## Ni$_{2}$YGe$_{2}$ [No. 139]
ML-r2SCAN+rVV10 results
bulk modulus K: 133 GPa

## Li2Mg3PaSe6 [R3]
ML-DFT (r2SCAN) results
formation energy per atom: -1.50 eV per atom

## InB$_{4}$As$_{5}$ (120) [No. 82]
ML-DFT (r2SCAN) results
surface energy σ: 0.91 J/m2

## ZnSO4 [Pm], (001) surface, from the bulk band edges
ML-hybrid DFT (HSE06) results
ionization potential (IP): 9.79 eV

## bismuth oxide fluoride (BiOF) [No. 129], bismuth interstitial
ML-hybrid DFT (HSE06) results
remark: further charges may be stable
(+/0) thermodynamic transition level above the valence band edge: 3.42 eV

## HfRh$_{3}$/AlGaAs$_{2}$(110)
ML-DFT (r2SCAN) results
interface energy per unit area: 0.33 J/m2

## amorphous Ba47Si37Al16 oxide
ML-r2SCAN+rVV10 results
remark: a learned potential made the glass
mass per unit volume: 4.21 g/cc

## C$_{11}$H$_{11}$NO$_{2}$ [No. 4]
ML-r2SCAN+rVV10 results
electron effective mass m*: 6.0 m_0

## AsPO2F8 [P1]
ML-r2SCAN+rVV10 results
G: 7.1 GPa

## TiSnNi$_{2}$Si$_{2}$O$_{10}$ [No. 2], gold incorporated on the titanium sublattice
ML-r2SCAN with HSE06 band edges results
remark: further charges may be stable
(+/0) thermodynamic transition level above the valence band edge: 1.20 eV

## Sr2Ta2O7 [Cmc21], Ta and Sr on each other's sites, charge: 0
ML-DFT (r2SCAN) results
ΔE for site exchange of a nearby atom pair: 3.85 eV

## NbMgLiO$_{4}$ (100) [No. 63]
ML-DFT (r2SCAN) results
surface energy σ: 0.81 J/m2

## TaAsF10 [P-1], (010) surface, from the bulk band edges
ML-r2SCAN+rVV10 results
ionization potential (IP): 10.67 eV

## C$_{12}$H$_{12}$N$_{4}$O$_{8}$P$_{2}$Zn$_{2}$ [No. 14]
ML-r2SCAN+rVV10 results
G: 10.9 GPa

## ZnCo$_{3}$Sc$_{2}$ [No. 12]
ML-DFT (r2SCAN) results
estimated bandgap energy: 0.00 eV

## Mn4Zn6AgPd [Cm]
ML-hybrid DFT (HSE06) results
estimated bandgap energy: 0.00 eV

## Ga$_{2}$ZnHfS$_{6}$ [No. 33]
ML-DFT (r2SCAN) results
formation energy per atom: -1.12 eV per atom

## AgCSO3F3 [R-3]
ML-hybrid DFT (HSE06) results
estimated bandgap energy: 4.73 eV

## FeRh(100) deposited on hexagonal CdS(10$\bar{1}$0)
ML-r2SCAN+rVV10 results
remark: this method failed a lab check
ideal work of separation (W$_{sep}$): 1.82 J/m2

## PdC$_{2}$N$_{2}$S$_{2}$ homobilayer
ML-r2SCAN+rVV10 results
remark: this method failed a lab check
work of adhesion (W$_{ad}$): 0.225 J/m2

## ZnAu$_{6}$Cu$_{5}$ [No. 10]
ML-DFT (r2SCAN) results
mean linear CTE at 300 K: 17.3 ×10⁻⁶ K⁻¹

## PtY$_{3}$Ge$_{2}$ (102) [No. 62]
ML-DFT (r2SCAN) results
work function: 3.18 eV

## Pt5Ga3 on InP(110)
ML-r2SCAN with HSE06 band edges results
remark: this method failed a lab check
Φ$_{Bn}$: 0.35 eV

## SrCd$_{3}$S$_{4}$ [No. 31], cadmium interstitial
ML-r2SCAN with HSE06 band edges results
remark: further charges may be stable
(+/0) thermodynamic transition level above the valence band edge: 2.21 eV